Learned estimates of DFT results for possibly hypothetical materials (not first-principles results):

ML-r2SCAN gives rhombohedral HfNb(AsO4)3 (space group R3c, rhombohedral) a hole effective mass of 7.2 mₑ.